Source of all values: a machine-learned model estimating the named method's output, not calculations or measurements. Some random noise has been added.

Going by estimated DFT (r2SCAN), the relaxed separation work for the gold(111)-on-niobium nitride (001) interface carrying boron at 0.12 monolayer coverage (remark: not checked against measurements) should be 1.3 J m-2.
According to estimated DFT (r2SCAN), the relaxed work of separation (impurity left on the energetically preferred surface) for an interface holding a sheet density of 4.6e14 fluorine atoms per cm² between palladium(001) and PtCoO2(11-20) (remark: not checked against measurements) equals 1.3 J m-2.
Method: estimated hybrid DFT (HSE06); property: binding energy (> 0 is attractive) for neutral defects; structure: a Pt–Zr defect pair (Pt_i–Zr_i) in zircon (ZrSiO4); value: about 2.40 eV.
The estimated hybrid DFT (HSE06) result for the complex binding energy for neutral pair from neutral constituents (energy released on pairing) of the Zr_Si-S_Si associate in diamond cubic Si is 1.98 eV.
For Zn on Si's site next to interstitial Hf in 4H-SiC (P63mc), we find the estimated hybrid DFT (HSE06) complex binding energy for neutral pair from neutral constituents (positive means attraction) to be about 4.8 eV.
Estimated r²SCAN+rVV10 | gold(111) on ruthenium dioxide (101) with chlorine at an areal density of 6.2 nm^-2 between them (remark: this method has passed no lab check, and failed one on pairs that react) | work of separation after relaxation | about 1.04 J m-2
We report the estimated DFT (r2SCAN) film-substrate work of separation (including relaxation, with the impurity remaining on the surface where it is more stable) for the tungsten(110)-on-rhodium silicide (001) interface carrying 5.7 atoms/nm² of carbon (remark: not checked against measurements) as 2.29 J m-2.
The estimated DFT (r2SCAN) data give the relaxed separation work for a film of CuPd(110) on zinc gallate (001) with 5.8 atoms/nm² of hydrogen at the interface (remark: not checked against measurements) as about 0.7 J m-2.
Applied to vanadium at an interstitial site at the plane of contact between TiAl2 and silicon(110) (remark: an idealized interface), estimated DFT (r2SCAN) gives the dopant segregation energy (positive if the dopant prefers the semiconductor interior to every interface site) as -1.9 eV.
For the binding energy (neutral pair from neutral constituents, isolated defects minus complex) of a pair made of a calcium dopant on a lanthanum site and a hafnium dopant on an aluminum site in rhombohedral perovskite lanthanum aluminate, estimated hybrid DFT (HSE06) yields 4.11 eV.
Result for the tungsten-oxygen pair (WGe–OGe) in zincblende Si0.5Ge0.5 (ordered arrangement of the alloy atoms), estimated hybrid DFT (HSE06) level, pairing energy (positive if bound) for neutral defects: about 0.98 eV.
Applied to ruthenium at an interstitial site added to a vacant site bordered by four Si in substitutional positions in diamond-cubic Ge, estimated hybrid DFT (HSE06) gives the interstitial trapping energy (energy before capture minus energy after, neutral charge states throughout) as 4.6 eV.
